Properties predicted by machine learning for real and hypothetical materials.

CaSrAs in P3m1 by ML-r²SCAN+rVV10 → interband ε<sub>2</sub> at 0.75 eV 1.2
monoclinic ThBiAsS<sub>5</sub> in No. 8 by ML-DFT-r2SCAN → second-order elastic constant C<sub>12</sub> 21 GPa
hexagonal CsNaK<sub>4</sub>Bi<sub>2</sub> in No. 187 by ML-r²SCAN+rVV10 shifted to the HSE06 gap → direct-transition absorption onset at α = 1 × 10⁴ cm⁻¹ 0.7 eV
rhombohedral lead metaniobate in No. 160, at 300 K by ML-r²SCAN+rVV10 → percentage contribution of tunneling to thermal conductivity 47